Surrogate-model predictions

Q: What does ML-predicted r²SCAN+rVV10 give for a GaSe(0001) (P63/mmc)/HgCdTe2(112) (P-4m2) [zincblende (110)] junction?
A: The work of separation is 0.2 J/m².

Task: estimate the ML-predicted r²SCAN+rVV10 result for an InGaSb2(100) (P-4m2) [zincblende (110)]/OsAl2(001) (I4/mmm) junction.
Answer: work of separation 1.28 J/m²

Task: estimate the ML-predicted r²SCAN+rVV10 result for an InVO4(010) (Cmcm)/CdF2(111) (Fm-3m) junction.
Answer: work of separation 1.18 J/m²

Q: What does ML-predicted r²SCAN+rVV10 give for an Ir(110) (Fm-3m)/V2AlC(0001) (P63/mmc) junction?
A: The work of separation is 6.22 J/m².

Q: What does ML-predicted r²SCAN+rVV10 give for a HfGe2(021) (Cmcm)/Au(111) (Fm-3m) junction?
A: The work of separation is 2.05 J/m².

Q: What does ML-predicted r²SCAN+rVV10 give for an AlSb(110) (F-43m)/SrS(100) (Fm-3m) junction?
A: The work of separation is 0.51 J/m².

Task: estimate the ML-predicted r²SCAN+rVV10 result for P42/mnm MgF2(101) on Pbcm PbO(100).
Answer: work of separation 0.26 J/m²

Task: estimate the ML-predicted r²SCAN+rVV10 result for a Zr3O(10-11) (R-3c)/PrHg(100) (Pm-3m) junction.
Answer: work of separation 2.62 J/m²

Q: What does ML-predicted r²SCAN+rVV10 give for P6/mmm YGa2(10-11) on I4/m Ti5Te4(100)?
A: The work of separation is 0.74 J/m².

Q: What does ML-predicted r²SCAN+rVV10 give for a HgCdTe2(100) (P-4m2) [zincblende (110)]/BaS3(001) (P-421m) junction?
A: The work of separation is 0.37 J/m².

Q: What does ML-predicted r²SCAN+rVV10 give for Pm-3m TbHg(100) on P63/mmc YSF(10-10) (remark: this method failed a lab check: work of separation)?
A: The work of separation is 1.43 J/m².

Q: What does ML-predicted r²SCAN+rVV10 give for a Mg(10-10) (P63/mmc)/Cu2GeTe3(010) (Imm2) junction?
A: The work of separation is 0.9 J/m².

Q: What does ML-predicted r²SCAN+rVV10 give for a Ca(110) (Fm-3m)/Pt(100) (Fm-3m) junction?
A: The work of separation is 3.96 J/m².

Q: What does ML-predicted r²SCAN+rVV10 give for a Cu2MgSiSe4(010) (Pmn21)/ZnGeN2(100) (Pna21) junction?
A: The work of separation is 0.93 J/m².

Task: estimate the ML-predicted r²SCAN+rVV10 result for Pnma Cr3C2(001) on I-42d CdSiAs2(101) (remark: this method failed a lab check: work of separation).
Answer: work of separation 2.07 J/m²

Task: estimate the ML-predicted r²SCAN+rVV10 result for P-421c Pd4S(100) on C2/m Ga2O3(100) (remark: this method failed a lab check: work of separation).
Answer: work of separation 1.17 J/m²

Task: estimate the ML-predicted r²SCAN+rVV10 result for a ZrMo2(111) (Fd-3m)/CoSi2(110) (Fm-3m) junction.
Answer: work of separation 4.57 J/m²

Task: estimate the ML-predicted r²SCAN+rVV10 result for P21/c Ba2TiO4(10-1) on I-42m Zr3GeO8(001).
Answer: work of separation 1.52 J/m²

Q: What does ML-predicted r²SCAN+rVV10 give for a Pd4S(100) (P-421c)/ZnGeP2(100) (I-42d) junction (remark: this method failed a lab check: work of separation)?
A: The work of separation is 2.96 J/m².

Q: What does ML-predicted r²SCAN+rVV10 give for an Er(0001) (P63/mmc)/CuAl2(101) (I4/mcm) junction?
A: The work of separation is 3.01 J/m².

Q: What does ML-predicted r²SCAN+rVV10 give for Fddd TiGe2(001) on Im-3m K(111)?
A: The work of separation is 0.94 J/m².

Task: estimate the ML-predicted r²SCAN+rVV10 result for P42/mnm MoO2(001) on P63/m Ti3Se4(10-10).
Answer: work of separation 2.02 J/m²

Task: estimate the ML-predicted r²SCAN+rVV10 result for a Mg2Ge(110) (Fm-3m)/AgInS2(101) (I-42d) junction.
Answer: work of separation 1.29 J/m²

Q: What does ML-predicted r²SCAN+rVV10 give for Pm-3m ThRh3(100) on Pm-3m BaZrO3(100) (remark: this method failed a lab check: work of separation)?
A: The work of separation is 2.31 J/m².

Q: What does ML-predicted r²SCAN+rVV10 give for a Ti2GaC(0001) (P63/mmc)/CoSi(111) (P213) junction?
A: The work of separation is 5 J/m².

Q: What does ML-predicted r²SCAN+rVV10 give for Pm-3m YAg(110) on R-3c IrF3(01-12) (remark: this method failed a lab check: work of separation)?
A: The work of separation is 3.53 J/m².

Q: What does ML-predicted r²SCAN+rVV10 give for a HfB2(0001) (P6/mmm)/Ti2AlC(0001) (P63/mmc) junction?
A: The work of separation is 8.56 J/m².

Task: estimate the ML-predicted r²SCAN+rVV10 result for a CuGaO2(01-12) (R-3m)/BaSe(100) (Fm-3m) junction.
Answer: work of separation 0.6 J/m²

Task: estimate the ML-predicted r²SCAN+rVV10 result for an AlInP2(112) (P-4m2) [zincblende (110)]/RbTbSe2(10-11) (R-3m) junction.
Answer: work of separation 0.41 J/m²

Q: What does ML-predicted r²SCAN+rVV10 give for Cr(110) on WC-ended W2C(110) (ζ-Fe2N structure) (remark: this method has passed no lab check, and failed one on pairs that react)?
A: The work of separation is 4.47 J/m².

Q: What does ML-predicted r²SCAN+rVV10 give for a Ru2B3(10-11) (P63/mmc)/Ti2GaN(10-11) (P63/mmc) junction?
A: The work of separation is 4.67 J/m².

Task: estimate the ML-predicted r²SCAN+rVV10 result for the Ga(010)–FeB-type HfSi(210) interface (remark: this method has passed no lab check, and failed one on pairs that react).
Answer: work of separation 2.07 J/m²